Estimates, from a fitted model

# ML-estimated elastic stiffness constant C12 [GPa]; ML-estimated Debye temperature [K]
Rh$_3$Sn 174 310
FeCoMg 71 390
Na10Ga6As0.4Sn2.6 17.1 240
B$_{0.04}$Sn$_{0.96}$ 37.4 190
Mn$_{0.14}$Pt$_{0.86}$ 208 260
Rb$_2$NaErPb$_3$Br$_{12}$ 11.6 120
Si2V3 106 650
Yb$_{5.7}$Pt$_{0.3}$Fe$_{23}$ 72 310
CsNb 8.8 98
Sc0.9Y0.1 40.0 330
KCl0.2Br0.8 6.5 180
Cd6Hf9P16 66 300
PrPt$_3$ 134 240
Mn$_{2.43}$Fe$_{0.47}$Ca$_{0.12}$Cr$_{1.98}$Si$_{2.91}$Sn$_{0.09}$S$_{12}$ 43.1 350
Nb0.1524N0.6096B2 124 1000
Fe0.89Ni0.11 129 420